Estimated by a model fitted to DFT

| crystal | method | remark | result |
|---|---|---|---|
| Al3Sc(111) on Ti-ended Ti2AlN(0001) (211 MAX structure) | ML-r2SCAN+rVV10 | this method has passed no lab check, and failed one on pairs that react | interface separation energy 3.82 J/m^2 |
| orthorhombic Ta₃N₅(001)/rhombohedral B₆As(011̄2) | ML-r2SCAN+rVV10 | - | work of separation per unit area 2.13 J/m^2 |
| β-Mo₂N(101)/orthorhombic FeAl₆(111) | ML-r2SCAN+rVV10 | - | work of separation per unit area 4.26 J/m^2 |
| bcc K(110)/hexagonal Ru(101̄0) | ML-r2SCAN+rVV10 | - | work of separation per unit area 1.39 J/m^2 |
| cubic YPt₃(100)/cubic GaAs(100) | ML-r2SCAN+rVV10 | this method failed a lab check: work of separation | work of separation per unit area 3.43 J/m^2 |
| wurtzite-derived Mg₂PN₃(100)/antifluorite Na₂O(111) | ML-r2SCAN+rVV10 | - | work of separation per unit area 0.59 J/m^2 |
| cubic Cu₃Au(110)/tetragonal MgH₂(110) | ML-r2SCAN+rVV10 | this method failed a lab check: work of separation | work of separation per unit area 1.45 J/m^2 |
| orthorhombic Ag₃Sn(021)/tetragonal TaO₂(101) | ML-r2SCAN+rVV10 | - | work of separation per unit area 1.54 J/m^2 |